pentabismuth heptaoxide nitrate in P21/c, Bi vacancy (VBi) / ML-HSE (remark: further charges may be stable) / transition level above valence band (0/-1) 1.51 eV
germania in Pbcn, N dopant on an O site (NO) / ML-r2SCAN with HSE06 band edges (remark: further charges may be stable) / transition level above valence band (0/-1) 2.89 eV
ZnHg2Se3 in Imm2, N dopant on a Se site (NSe) / ML-HSE (remark: further charges may be stable) / transition level above valence band (0/-1) 0.05 eV
Zn3Te2S in Cc, Zn vacancy (VZn) / ML-HSE (remark: further charges may be stable) / transition level above valence band (0/-1) 0.34 eV
BiY5P6 in C2/m, P interstitial (P_i) / ML-HSE (remark: further charges may be stable) / transition level above valence band (0/-1) 0.40 eV
GeIrSe in P21, F dopant on a Se site (FSe) / ML-HSE (remark: further charges may be stable) / transition level above valence band (0/-1) 0.69 eV
BeAgLiSiS4 in Pc, Ag vacancy (VAg) / ML-DD-RSH-CAM (remark: further charges may be stable) / transition level above valence band (0/-1) 0.64 eV
GaFeDy3Se7 in P63, Ga vacancy (VGa) / ML-HSE (remark: further charges may be stable; 4f levels left out) / transition level above valence band (0/-1) 0.52 eV
PaScSr2O6 in P21/c, Co dopant on a Sr site (CoSr) / ML-HSE (remark: further charges may be stable) / transition level above valence band (0/-1) 3.75 eV
schafarzikite-type MgSb2O4, C dopant on a Sb site (CSb) / ML-HSE (remark: further charges may be stable) / transition level above valence band (0/-1) 1.46 eV
lanthanum oxyfluoride in P4/nmm, Mg dopant on a La site (MgLa) / ML-HSE (remark: further charges may be stable) / transition level above valence band (0/-1) 0.85 eV
double perovskite PtZnLa2O6, Co dopant on a La site (CoLa) / ML-DD-RSH-CAM (remark: further charges may be stable) / transition level above valence band (0/-1) 1.40 eV
Al2MgGeN4 in I-42m, Sb dopant on a Ge site (SbGe) / ML-HSE (remark: further charges may be stable) / transition level above valence band (0/-1) 4.07 eV
Ba3P2Se8 in P21/c, K on Ba's site / ML-r2SCAN+rVV10 with HSE06 band edges (remark: further charges may be stable) / transition level above valence band (0/-1) 0.29 eV
Ag2Ca3Si4O14 in C2/c, Sr dopant on an Ag site (SrAg) / ML-DD-RSH-CAM (remark: further charges may be stable) / transition level above valence band (0/-1) 2.37 eV
SiO2 in C2221, Al on Si's site / ML-DD-RSH-CAM (remark: further charges may be stable) / transition level above valence band (0/-1) 3.98 eV
Ag10In10Cd3Mg2S25 in C2221, In-on-Ag antisite defect (InAg) / ML-r2SCAN with HSE06 band edges (remark: further charges may be stable) / transition level above valence band (0/-1) 1.96 eV
CaMg2As2 in P-3m1, Zn on Mg's site / ML-r2SCAN with HSE06 band edges (remark: further charges may be stable) / transition level above valence band (0/-1) 1.94 eV
SnSr2 in Pnma, Bi dopant on a Sn site (BiSn) / ML-r2SCAN with HSE06 band edges (remark: further charges may be stable) / transition level above valence band (0/-1) 0.72 eV
MgSiAsP in Cc, C dopant on an As site (CAs) / ML-HSE (remark: further charges may be stable) / transition level above valence band (0/-1) 0.14 eV
PtMgLa2O6 in P21/c, N dopant on an O site (NO) / ML-r2SCAN with HSE06 band edges (remark: further charges may be stable) / transition level above valence band (0/-1) 1.76 eV
BeP2 in P43212, C on P's site / ML-HSE (remark: further charges may be stable) / transition level above valence band (0/-1) 0.43 eV
Al3InN4 in Cm, Mg dopant on an In site (MgIn) / ML-r2SCAN with HSE06 band edges (remark: further charges may be stable) / transition level above valence band (0/-1) 0.76 eV
TeAs2 in Pc, interstitial H / ML-HSE (remark: further charges may be stable) / transition level above valence band (0/-1) 0.52 eV
Tc2Y2O7 in Fd-3m, Al dopant on a Tc site (AlTc) / ML-r2SCAN with HSE06 band edges (remark: further charges may be stable) / transition level above valence band (0/-1) 0.65 eV
C3H9N3O2 in P212121, N-on-C antisite defect (NC) / ML-DD-RSH-CAM (remark: further charges may be stable) / transition level above valence band (0/-1) 4.61 eV
Li3GdAs2 in P-3m1, As vacancy / ML-HSE (remark: further charges may be stable) / transition level above valence band (0/-1) 0.93 eV
Be2TeS in I-42d, Li on Be's site / ML-r2SCAN with HSE06 band edges (remark: further charges may be stable) / transition level above valence band (0/-1) 0.66 eV
CdSiAsP in I212121, B dopant on a Si site (BSi) / ML-HSE (remark: further charges may be stable) / transition level above valence band (0/-1) 0.07 eV
Ba3W2O9 in R-3c, K on Ba's site / ML-r2SCAN with HSE06 band edges (remark: further charges may be stable) / transition level above valence band (0/-1) 1.07 eV
CdZnC2O6 in R-3, O interstitial (O_i) / ML-r2SCAN with HSE06 band edges (remark: further charges may be stable) / transition level above valence band (0/-1) 2.48 eV
PtNbCuS4 in I-4, S vacancy (VS) / ML-HSE (remark: further charges may be stable) / transition level above valence band (0/-1) 1.30 eV